Surrogate-model predictions for real and hypothetical materials (not simulated directly):

Calculations on monoclinic Y4PN2 (space group No. 12) with ML-r2SCAN yield an imaginary part of the interband dielectric function at 0.75 eV of 13.8.
With ML-r²SCANh, we obtain for rhombohedral PaRbO3 (space group No. 148) an estimated band gap including spin-orbit coupling of 4.77 eV.
Calculations on tetragonal PdCo8 (space group No. 139) with ML-r2SCAN yield a modulus of hydrostatic compression of 207 GPa.
With ML-r2SCAN, we obtain for cubic AgRuMnSc (space group No. 216) a bandwidth of the spin-wave dispersion of 49 meV.
With ML-r2SCAN, we obtain for NiZn2 (space group I4/mmm) an E_coh per atom of 2.68 eV atom⁻¹.
Calculations on orthorhombic V4Zr3Ho6S (space group No. 53) with ML-r2SCAN yield a reflectance (λ = 550 nm) of 52.7 %.
Calculations on tetragonal Ga6RhLa (space group No. 123) with ML-r2SCAN yield a second-order elastic constant C11 of 146 GPa.
Calculations on rhombohedral Pt2Zr3 (space group No. 148) with ML-r2SCAN yield a visible light transmittance of a 10 nm film of 24.1 %.